Estimated by a model fitted to DFT

With estimated r²SCAN+rVV10, we obtain for Pt2Te3(0001) on a ThTe(111) substrate a work of separation W_sep of 1.8 J/m^2. With estimated r²SCAN+rVV10, we obtain for Ti2InN(10-10) on a BaMg2Bi2(10-11) substrate (remark: this method failed a lab check: work of separation) a work of separation W_sep of 0.9 J/m^2. With estimated r²SCAN+rVV10, we obtain for triclinic HfZrO4(101) [baddeleyite (-101)] on a MgV2O6(001) substrate a work of separation W_sep of 1.6 J/m^2. With estimated r²SCAN+rVV10, we obtain for Cu(110) on a BiGaO3(001) substrate (remark: this method failed a lab check: work of separation) a work of separation W_sep of 1.1 J/m^2. Calculations on FePt(101) on a NbSe3(10-1) substrate with estimated r²SCAN+rVV10 yield a work of separation W_sep of 1 J/m^2. Calculations on Ti(10-10) on a Pd2Si(0001) substrate with estimated r²SCAN+rVV10 yield a work of separation W_sep of 4.1 J/m^2. With estimated r²SCAN+rVV10, we obtain for Nb4N5(100) on a TaTe4(100) substrate a work of separation W_sep of 0.9 J/m^2. With estimated r²SCAN+rVV10, we obtain for Ti5Si3(0001) on a VTc(111) substrate a work of separation W_sep of 5.6 J/m^2. Calculations on TbAs(100) on an Ir(100) substrate with estimated r²SCAN+rVV10 yield a work of separation W_sep of 3.3 J/m^2. Calculations on Ru(0001) on a Lu(10-10) substrate with estimated r²SCAN+rVV10 yield a work of separation W_sep of 4.3 J/m^2. With estimated r²SCAN+rVV10, we obtain for NbTe4(110) on a SiTe2(10-10) substrate a work of separation W_sep of 0.2 J/m^2. Calculations on Bi(0001) on a rhombohedral Ga2O3(10-11) substrate with estimated r²SCAN+rVV10 (remark: this method failed a lab check: work of separation) yield a work of separation W_sep of 0.6 J/m^2. With estimated r²SCAN+rVV10, we obtain for Ni(100) on a SnO2(100) substrate (remark: this method failed a lab check: work of separation) a work of separation W_sep of 2 J/m^2. With estimated r²SCAN+rVV10, we obtain for Ti2GaN(10-10) on a MgSe2(110) substrate (remark: this method failed a lab check: work of separation) a work of separation W_sep of 1.9 J/m^2. Calculations on R-3 CaSnO3(10-14) on Cmcm InPO4(001) with estimated r²SCAN+rVV10 yield a work of separation W_sep of 1.7 J/m^2. With estimated r²SCAN+rVV10, we obtain for Ga(001) on a NiSi(111) substrate a work of separation W_sep of 2.5 J/m^2. Calculations on NdHg(111) on a PdSb2(100) substrate with estimated r²SCAN+rVV10 yield a work of separation W_sep of 2 J/m^2. With estimated r²SCAN+rVV10, we obtain for Pt3Si(11-1) on a tetragonal MoO2(101) substrate a work of separation W_sep of 2.7 J/m^2. Calculations on Ti3AlC2(0001) on a ZrMo2(110) substrate with estimated r²SCAN+rVV10 yield a work of separation W_sep of 3.8 J/m^2. With estimated r²SCAN+rVV10, we obtain for V3B4(001) on a TiO2(100) [P42/mnm] substrate (remark: this method failed a lab check: work of separation) a work of separation W_sep of 2.4 J/m^2. Calculations on TaC(110) with a Na(110) overlayer with estimated r²SCAN+rVV10 (remark: this method has passed no lab check, and failed one on pairs that react) yield a work of separation W_sep of 1.8 J/m^2. With estimated r²SCAN+rVV10, we obtain for Pm(0001) on a V3Sn(111) substrate a work of separation W_sep of 3.2 J/m^2. Calculations on Pd2Ge(10-10) on an IrO2(110) substrate with estimated r²SCAN+rVV10 yield a work of separation W_sep of 2.3 J/m^2. Calculations on Cs2GeF6(110) on a Cu2O(110) substrate with estimated r²SCAN+rVV10 yield a work of separation W_sep of 0.4 J/m^2. With estimated r²SCAN+rVV10, we obtain for Pt(100) on a RbLaO2(10-14) substrate (remark: this method failed a lab check: work of separation) a work of separation W_sep of 1.2 J/m^2. Calculations on Ti2AlN(0001) on an YOF(01-12) substrate with estimated r²SCAN+rVV10 (remark: this method failed a lab check: work of separation) yield a work of separation W_sep of 1.8 J/m^2. With estimated r²SCAN+rVV10, we obtain for InS(100) on an orthorhombic CaSnO3(010) substrate a work of separation W_sep of 0.8 J/m^2. Calculations on Ta-terminated Ta2AlC(0001) with a Ca(111) overlayer with estimated r²SCAN+rVV10 (remark: this method has passed no lab check, and failed one on pairs that react) yield a work of separation W_sep of 2.3 J/m^2. Calculations on Au(111) on a NdGa2(0001) substrate with estimated r²SCAN+rVV10 yield a work of separation W_sep of 2.8 J/m^2. With estimated r²SCAN+rVV10, we obtain for NiSb(10-10) on a PtGe2(101) substrate a work of separation W_sep of 1.3 J/m^2. Calculations on ZrTe(11-20) on a Ti(0001) substrate with estimated r²SCAN+rVV10 yield a work of separation W_sep of 2.7 J/m^2. With estimated r²SCAN+rVV10, we obtain for Pnma BeAl2O4(100) on Pbca ZnAs(001) a work of separation W_sep of 1.3 J/m^2.